# Values estimated by a neural network for possibly hypothetical materials (not simulated directly)

## crystalline PdRe on amorphous Al2O3
ML-r2SCAN results
remark: a learned potential made the glass; this method failed a lab check
eWF: 4.81 eV

## Ag₃K₂RbP₂ (R3̄m)
ML-r2SCAN+rVV10 results
effective mass of holes: 0.86 m₀

## (011)-oriented Sb₄C₁₂Br₅O₄F₁₁ surface (Pm)
ML-RPBE results
adsorption energy of CO calculated with the RPBE functional: -0.20 eV

## AuIn5S8 (F-43m)
ML-GW (G₀W₀@r2SCAN) results
estimated band gap Eg: 0.58 eV